# ML estimates (not calculations)

* KY(SeO3)2 (No. 62): ML-DFT (r2SCAN) hole mass 2.57 m_e
* C4H7ONICl (No. 2): ML-r2SCAN+rVV10 hole mass 4.5 m_e
* Cs3K2Ge3As3Cl22 (No. 9): ML-r2SCAN+rVV10 hole mass 4.6 m_e
* CH3O3PHf (P21/c): ML-r2SCAN+rVV10 hole mass 3.5 m_e
* Li7BiTe2 (No. 139), carriers: holes: ML-HSE06 with spin-orbit coupling where it matters, averaged at 300 K, over all directions mean hole mass in HSE06 0.44 mₑ
* NaSF5 (Pnma): ML-DFT (r2SCAN) hole mass 10.0 m_e
* Ni2AlZr2N5 (No. 8): ML-DFT (r2SCAN) hole mass 1.44 m_e
* Rb2PaBiB2Se11 (C2/m): ML-r2SCAN+rVV10 hole mass 2.01 m_e
* N2O (dinitrogen monoxide) (No. 62): ML-r2SCAN+rVV10, averaged at 300 K mean hole mass 5.0 mₑ
* Na2Zn2Si2O7 (No. 40): ML-DFT (r2SCAN) hole mass 4.6 m_e
* ZrW2O8 (zirconium tungstate) (No. 69): ML-r2SCAN+rVV10, averaged at 300 K mean hole mass 2.88 mₑ
* Na2MgW2O8 (No. 2): ML-r2SCAN+U hole mass 6.4 m_e
* AcYCo4O7 (No. 9): ML-r2SCAN+U hole mass 7.7 m_e
* Sr2CaHfTh2N6 (No. 1): ML-DFT (r2SCAN) hole mass 1.05 m_e
* Rb2KInCl4 (No. 10): ML-r2SCAN+rVV10 hole mass 5.1 m_e
* CsRb2SiF7 (No. 11): ML-DFT (r2SCAN) hole mass 12.1 m_e